Surrogate-model predictions

* 4H-SiC, N_i-Zn_C associate: ML-DFT-HSE06 binding energy (positive if they attract) (between neutral defects) 1.9 eV
* ferroelectric orthorhombic HfO2, Ti_Hf-Lu_Hf associate: surrogate DFT-HSE06 binding energy (positive if they attract) (Fermi level at mid-gap) 0.12 eV
* m-ZrO2, Ni_i-N_O associate: surrogate DFT-HSE06 binding energy (positive if they attract) (Fermi level at the host's own trapped hole's level) -2.05 eV
* Si, Si_i-C_Si associate: ML-DFT-HSE06 binding energy (positive if they attract) (C_Si(0) + Si_i(+2) → C_Si–Si_i(+2)) 0.77 eV
* θ-Al2O3 (C2/m), Ca on Al's site next to Nb on Al's site: ML-DFT-HSE06 binding energy (positive if they attract) (Ca_Al(0) + Nb_Al(+2) → Ca_Al–Nb_Al(+2)) 0.39 eV
* HfZrO4 (Pc), Zn on Hf's site next to Zn on Hf's site, an ordered alloy: surrogate DFT-HSE06 binding energy (positive if they attract) (Zn_Hf(+1) + Zn_Hf(+1) → Zn_Hf–Zn_Hf(+2)) 0.92 eV
* monoclinic Ga2O3, Fe_i-Si_Ga associate: ML-DFT-HSE06 binding energy (positive if they attract) (between neutral defects) -0.07 eV
* GaAs, P_As-B_Ga associate: ML-DFT-HSE06 binding energy (positive if they attract) (B_Ga(0) + P_As(0) → B_Ga–P_As(0)) -0.12 eV
* Ge, N_i-C_i associate: surrogate DFT-HSE06 binding energy (positive if they attract) (C_i(0) + N_i(-1) → C_i–N_i(-1)) 2.51 eV
* quartz-type GeO2, Mn_i-Ag_Ge associate: ML-estimated DFT-HSE06 binding energy (positive if they attract) (Ag_Ge(-1) + Mn_i(+2) → Ag_Ge–Mn_i(+1)) 3.05 eV
* low quartz (SiO2), C_i-Se_O associate: ML-estimated DFT-HSE06 binding energy (positive if they attract) (Se_O(0) + C_i(-2) → Se_O–C_i(-2)) 1.04 eV
* GaN, Ni_i-v_Ga associate: estimated DFT-HSE06 binding energy (positive if they attract) (v_Ga(0) + Ni_i(+2) → v_Ga–Ni_i(+2)) 2.15 eV
* HfSiO4 (I41/amd), S on O's site next to interstitial vanadium (V, which isn't a vacancy): ML-DFT-HSE06 binding energy (positive if they attract) (S_O(0) + vanadium_i(+1) → S_O–vanadium_i(+1)) 0.57 eV
* MgO, F_i-Li_Mg associate: estimated DFT-HSE06 binding energy (positive if they attract) (Li_Mg(-1) + F_i(-1) → Li_Mg–F_i(-2)) -0.2 eV
* ZnO, Ni_i-Ti_Zn associate: ML-predicted DFT-HSE06 binding energy (positive if they attract) (between neutral defects) 0.21 eV
* h-BN (No. 194), H_i-As_B associate: ML-DFT-HSE06 binding energy (positive if they attract) (As_B(0) + H_i(+1) → As_B–H_i(+1)) 2.99 eV